Approximate values from a learned model for known or invented materials (not calculations):

At the ML-r2SCAN+rVV10 with HSE06 band edges level, orthorhombic CaSc2O4(100) with a tetragonal ZrSiO4(100) overlayer shows a valence band offset of ZrSiO4 with respect to CaSc2O4 of -1.5 eV. According to ML-r2SCAN+rVV10 with HSE06 band edges, monoclinic CuAl(001)/monoclinic Sc2Si2O7(010) (remark: this method failed a lab check) has an n-SBH of 1.6 eV. According to ML-HSE06, SnGe2F8 in C2/m has an estimated band gap of 4.6 eV. According to ML-r²SCAN, LaTi2Zn2GaAu4 in I-4m2 has a free-carrier plasma frequency of 2.5 eV. According to ML-r2SCAN+rVV10 with HSE06 band edges, Fm-3m BaO(100) on Fm-3m NaF(100) has a valence band offset of BaO with respect to NaF of 4.2 eV. According to ML-r²SCAN, a dilute Bi impurity in Ta in Im-3m has a ΔH_sol (elemental solute reference) of 0.7 eV. At the ML-r2SCAN with hybrid band edges level, Hf2Tb2O7/4H-SiC (remark: a learned potential made the glass; this method failed a lab check; 4f levels left out) shows a conduction-band offset ΔEc (barrier for electrons) of 0.4 eV. According to ML-r²SCAN, NiAsO4 in P1 has an electron band mass of 8 m0. At the ML-r²SCAN level, La4Mg12Zn2Si3Au24 in Pmm2 shows a ΔHf of -0.6 eV/atom. According to ML-r²SCAN, YLuCo4Ge2P2 in I4mm has a free-carrier plasma frequency of 3.7 eV. At the ML-r²SCAN level, crystalline MoV in contact with HfO2 (remark: a learned potential made the glass) shows an unrelaxed work of separation of 2.9 J m⁻². According to ML-r²SCAN, Bi in Ag at 600 K has a grain boundary segregation free energy of -0.3 eV. According to ML-r2SCAN+rVV10, Pt3Sn(111) on TaN-ended Ta2N(10−11) (ε-Fe2N structure) (remark: this method failed a lab check) has a work of separation (WoS) of 3.0 J m⁻². At the ML-HSE06 with spin–orbit coupling level, MgTe/In0.4375Al0.4375Ga0.125Sb, coherently strained to (001)-oriented In0.625Al0.375Sb (remark: this method failed a lab check) shows a valence band offset of MgTe with respect to In0.4375Al0.4375Ga0.125Sb of -1.4 eV. At the ML-r²SCAN level, Cu10Ag6Pd11Au4 in Pbam shows a free-carrier plasma frequency of 5.2 eV. According to ML-r²SCAN, LaTi12ZnFeMo2 in Pmm2 has a K0 of 107 GPa. At the ML-r²SCAN level, Pt and Ti on each other's sites in Ti3Ru2Pt in P4/mmm (charge: 0) shows a defect formation energy E_form of a closely spaced antisite pair of 1.3 eV. According to ML-r2SCAN+rVV10 on a learned potential's paths, O migration by the vacancy mechanism in Ca2ZrO4 in I4/mmm (charge: -2, path: the easiest) has an Em of 0.5 eV. At the ML-r²SCAN level, the ReO3/CdSe(000-1) metal-semiconductor junction shows an interface energy of 0.0 J m⁻². At the ML-r2SCAN+rVV10 level, Si15H16AgN3O3S in P-1 shows a rigidity modulus of 7 GPa. At the ML-r2SCAN with HSE06 band edges level, the AgZn/GaSb(110) metal-semiconductor junction (remark: this method failed a lab check) shows an n-SBH of 0.5 eV. At the ML-r2SCAN+rVV10 with HSE06 band edges level, Pm-3m Ti3InN(100) on P63/mmc Li3P(10-10), fit 3 (remark: this method failed a lab check) shows an n-SBH of -0.2 eV. According to ML-r²SCAN, the (102) face of CuPdVO6 in P2_1/m has an IP of 7.3 eV. At the ML-r²SCAN level, NbSc2 in P4/mmm shows a ΔHf of 0.1 eV/atom. According to ML-RPBE, the (103) surface of YMn2Si2 in I4/mmm has a ΔE_H (RPBE) of -0.2 eV. At the ML-r2SCAN with HSE06's shift level, melt-quenched amorphous Si-Ca-O-N (cation ratio Si:Ca = 78:22, N/(N+O) = 0.64) (remark: a learned potential made the glass; this method failed a lab check) shows an estimated optical band gap (Tauc) of 4.9 eV. At the ML-r²SCAN level, a dilute Pt impurity in Ga in I4/mmm shows a ΔH_sol (elemental solute reference) of -1.0 eV. According to ML-HSE06, KAgTeSeS in P-31c has an estimated band gap of 1.0 eV. According to ML-r2SCAN+U, Li2FeGeO4 in P6_3/m (300 K) has a lattice thermal conductivity without isotope scattering of 8 W/(m K). According to ML-RPBE, the (001) face of V3Mg2 in I4/mmm has a ΔE_H (RPBE) of 0.0 eV. At the ML-r²SCAN level, V7Cr in Im-3m shows an orientation-averaged linear expansion coefficient α(300 K) of 9 ×10⁻⁶ K⁻¹. At the ML-HSE06 level, Ba2CaCuFe2F14 in C2/c shows an electronic part of the relative permittivity (εel) of 2.4.